zircon-type TaBO4 (112) (from the bulk band edges) was studied in ML-DFT-r2SCAN, where its ionization potential equals 8.2 eV.
Within ML-DFT-r2SCAN, LiVO3 (11-20) (R3c) (from the bulk band edges) is found to have an ionization potential of 8.4 eV.
YCuSe2 (010) (P2_12_12_1) (from the bulk band edges) was studied in ML-DFT-r2SCAN, where its ionization potential equals 5.6 eV.
grossite CaAl4O7 (110) (from the bulk band edges) was studied in ML-DFT-HSE06, where its ionization potential equals 7.1 eV.
Ga(SeO4)F (001) (P-1) (from the bulk band edges) was studied in ML-DFT-r2SCAN, where its ionization potential equals 10.1 eV.
The (110) surface of W2MoS6 (Cmcm) (from the bulk band edges) was studied in ML-DFT-r2SCAN, where its ionization potential equals 5.3 eV.
Within ML-DFT-HSE06, Cu2ZnSiS4 (001) (I-42m) (from the bulk band edges) is found to have an ionization potential of 5.3 eV.
Within ML-DFT-r2SCAN, ZnGeF6 (10-1) (P-1) (from the bulk band edges) is found to have an ionization potential of 10.6 eV.
Within ML-r2SCAN+rVV10, Li2FeF4 (112) (Pmmm) (from the bulk band edges) is found to have an ionization potential of 4.8 eV.
Within ML-DFT-HSE06, K2LiBP2 (101) (Ibam) (from the bulk band edges) is found to have an ionization potential of 3.7 eV.
BaAgAs (10-11) (P6_3/mmc) (from the bulk band edges) was studied in ML-DFT-r2SCAN, where its ionization potential equals 2.2 eV.
Within ML-r2SCAN+U, Cs2Na4Nb3V3O18 (-111) (P-1) (from the bulk band edges) is found to have an ionization potential of 6.7 eV.
CaZn3O4 (111) (Pm-3n) (from the bulk band edges) was studied in ML-r2SCAN+U, where its ionization potential equals 4.8 eV.
Ca3AsN (11-20) (P6_3/mmc) (from the bulk band edges) was studied in ML-r2SCAN+rVV10, where its ionization potential equals 2.1 eV.
Cu4TiS4 (001) (I-42m) (from the bulk band edges) was studied in ML-DFT-HSE06, where its ionization potential equals 6.7 eV.
ZrScIrSF8 (011) (P-1) (from the bulk band edges) was studied in ML-DFT-HSE06, where its ionization potential equals 7.2 eV.
Within ML-DFT-HSE06, C18H15AgN4O4 (001) (P-1) (from the bulk band edges) is found to have an ionization potential of 6.0 eV.
Within ML-DFT-r2SCAN, the (100) surface of La2Si2O7 (Pnma) (from the bulk band edges) is found to have an ionization potential of 6.7 eV.
The (111) surface of Y2MgMnO6 (P21/c) (from the bulk band edges) was studied in ML-DFT-HSE06, where its ionization potential equals 7.7 eV.
Within ML-DFT-HSE06, CaMoF6 (110) (I-42m) (from the bulk band edges) is found to have an ionization potential of 7.6 eV.
Within ML-DFT-r2SCAN, Mg3Al2As4 (10-1) (C2/c) (from the bulk band edges) is found to have an ionization potential of 4.6 eV.
Sb5O8 (100) (C2/m) (from the bulk band edges) was studied in ML-DFT-r2SCAN, where its ionization potential equals 5.1 eV.
In4GeO8 (100) (Pnma) (from the bulk band edges) was studied in ML-DFT-HSE06, where its ionization potential equals 7.9 eV.
Within ML-r2SCAN+rVV10, BaSrZrSe4 (31-1) (P2_1/m) (from the bulk band edges) is found to have an ionization potential of 5.1 eV.